Surrogate-model predictions for known or invented materials

Ba on K's site in KBI4 (space group P42/nmc) was studied in ML-HSE06 hybrid DFT (remark: further charges may be stable), where its (+/0) level relative to the valence band maximum equals 2.8 eV. A vacant Se site in orthorhombic ordered Mg0.5Hg0.5Se (space group Pmn21) was studied in ML-DD-RSH-CAM (remark: further charges may be stable), where its (+/0) level relative to the valence band maximum equals 1.3 eV. Within ML-r2SCAN with HSE06 band edges, a vacant O site in monoclinic MgVCrInO8 (space group C2/m) (remark: further charges may be stable) is found to have a (+/0) level relative to the valence band maximum of 3.0 eV. Within ML-HSE06 hybrid DFT, interstitial In in BeIn6Hg2Se12 (space group Fd-3m) (remark: further charges may be stable) is found to have a (+/0) level relative to the valence band maximum of 0.9 eV. The Ra self-interstitial in cubic LiRa2IO6 (space group Fm-3m) was studied in ML-r2SCAN with HSE06 band edges (remark: further charges may be stable), where its (+/0) level relative to the valence band maximum equals 3.2 eV. An O dopant on a P site in monoclinic Ag2P3 (space group C2/m) was studied in ML-HSE06 hybrid DFT (remark: further charges may be stable), where its (+/0) level relative to the valence band maximum equals 0.7 eV. Within ML-r2SCAN with HSE06 band edges, Sb on Ge's site in Mg2GeO4 (space group Fd-3m) (remark: further charges may be stable) is found to have a (+/0) level relative to the valence band maximum of 3.9 eV. Within ML-DD-RSH-CAM, Mn on Zr's site in ZrZnN2 (space group P3m1) (remark: further charges may be stable) is found to have a (+/0) level relative to the valence band maximum of 0.3 eV. Within ML-HSE06 hybrid DFT, the Li self-interstitial in monoclinic LiBiSi2O6 (space group C2/c) (remark: further charges may be stable) is found to have a (+/0) level relative to the valence band maximum of 3.9 eV. A Mg-on-Pr antisite defect in trigonal Pr2MgNiO6 (space group P31c) was studied in ML-r2SCAN with HSE06 band edges (remark: further charges may be stable; 4f levels left out), where its (+/0) level relative to the valence band maximum equals 0.5 eV. Within ML-HSE06 hybrid DFT, interstitial Rb in Rb2YPuS4 (space group P2/m) (remark: further charges may be stable) is found to have a (+/0) level relative to the valence band maximum of 2.1 eV. Within ML-r2SCAN+rVV10 with HSE06 band edges, La on Ca's site in CaSr2F6 (space group P-1) (remark: further charges may be stable) is found to have a (+/0) level relative to the valence band maximum of 8.1 eV. An I dopant on a Se site in monoclinic NbSe3 (space group P21/c) was studied in ML-HSE06 hybrid DFT (remark: further charges may be stable), where its (+/0) level relative to the valence band maximum equals 0.4 eV. A Si dopant on a Ga site in monoclinic ordered Ga0.75Al0.25N (space group Cm) was studied in ML-r2SCAN with HSE06 band edges (remark: further charges may be stable), where its (+/0) level relative to the valence band maximum equals 3.7 eV. An I dopant on an O site in trigonal GaPO4 (space group P3121) was studied in ML-r2SCAN with HSE06 band edges (remark: further charges may be stable), where its (+/0) level relative to the valence band maximum equals 4.6 eV. The O self-interstitial in cubic La2Th2O7 (space group Fd-3m) was studied in ML-r2SCAN with HSE06 band edges (remark: further charges may be stable), where its (+/0) level relative to the valence band maximum equals 0.7 eV.